Estimates, from a fitted model

For each compound: ML-estimated CTE [10⁻⁶/K]; ML-estimated atomic volume [Å³ per atom]
Ti4GeAs6O25 | 6.0 13.15
Al0.03Mn0.97 intermetallic | 21.1 12.35
HoTi3AlSiC | 8.8 16.08